CaEr2O4 (space group Pnma) by ML-HSE06 hybrid DFT → electronic part of the relative permittivity (εel) 3.71
a-GeBZrSiOx (Ge:B:Zr:Si = 32:32:24:12) by ML-r2SCAN+rVV10 (remark: a learned potential made the glass) → modulus of elasticity 60 GPa
Mn2Ti3 (space group Cmcm), (0 0 1) facet by ML-r2SCAN meta-GGA → surface energy γ 1.93 J/m^2
amorphous germanium tellurium oxide (Ge0.84Te0.16O2) by ML-r2SCAN with HSE06's shift (remark: a learned potential made the glass; this method failed a lab check) → estimated Tauc band gap 4.51 eV
Ge/Al0.25Ga0.75P0.6875Sb0.3125 on Si0.3125Ge0.6875(001) by ML-HSE06 + spin-orbit coupling (remark: this method failed a lab check) → conduction band offset (second layer relative to the first layer) 0.11 eV
a-InZnSiSnOx (In:Zn:Si:Sn = 50:25:13:12) by ML-r2SCAN+rVV10 (remark: a learned potential made the glass) → mass density ρm 6.02 g/cm3
a-Si-Al-O-N (cation ratio Si:Al = 71:29, N/(N+O) = 0.3) by ML-r2SCAN with HSE06's shift (remark: a learned potential made the glass; this method failed a lab check) → estimated Tauc band gap 5.58 eV
amorphous SiO2/HfO2 stack with an oxide layer whose cations are 75% tin and 25% germanium by ML-r2SCAN meta-GGA (remark: a learned potential made the glass; this method failed a lab check; the HfO2 is largely crystalline) → ΔVT -0.036 V
a-As–Te–Se (11 at.% As, 44 at.% Te and 45 at.% Se) by ML-HSE06 hybrid DFT (remark: a learned potential made the glass) → estimated bandgap energy with band tails omitted 1.46 eV
InNbS2 (space group P-6m2), (10-11) surface by ML-r2SCAN+rVV10 → WF 4.34 eV
LiAc2TaS6 (space group R-3) by ML-r2SCAN+rVV10 → effective mass (holes) 0.73 m_e
MgZrTa9Ge (space group P4/mmm) by ML-r2SCAN meta-GGA → estimated electronic band gap 0.00 eV
YAlS2 (space group R-3m) by ML-HSE06 hybrid DFT → estimated electronic band gap 0.08 eV
Y6CdTcSi8O28 (space group P1) by ML-r2SCAN meta-GGA → estimated electronic band gap 2.03 eV
Ni3B/AlGaSb2(001) interface by ML-r2SCAN with HSE06 band edges (remark: this method failed a lab check) → n-type SBH 0.52 eV
R3m MoS2(0001) on Cmce Ba2PdF6(111) by ML-r2SCAN+rVV10 with HSE06 band edges → valence band offset (film relative to the substrate) 1.00 eV
D03 TaW3, (1 1 0) facet by ML-r2SCAN+rVV10 → WF 4.86 eV
a-Zr–N (64 at.% Zr and 36 at.% N) by ML-r2SCAN meta-GGA (remark: a learned potential made the glass) → mass density ρm 6.44 g/cm3
a-TaWTiOx (Ta:W:Ti = 54:27:19) by ML-r2SCAN meta-GGA (remark: a learned potential made the glass) → static relative permittivity 17.6
amorphous Al52Ti37Si11 oxide by ML-r2SCAN with HSE06's shift (remark: a learned potential made the glass; this method failed a lab check) → estimated Tauc band gap 4.31 eV
monoclinic Y2WO6, (0 1 3) facet by ML-r2SCAN meta-GGA → E_vac − E_VBM 6.63 eV
a-BiSrOx (Bi:Sr = 63:37) by ML-r2SCAN+rVV10 (remark: a learned potential made the glass) → E_form -1.84 eV atom⁻¹
NbSn2Bi (space group Pbcm) by ML-r2SCAN+rVV10 → estimated electronic band gap 0.00 eV
Nb4GeSe8 (space group R3m) by ML-r2SCAN meta-GGA (remark: without LO-TO splitting) → top zone-centre optical mode 300 cm^-1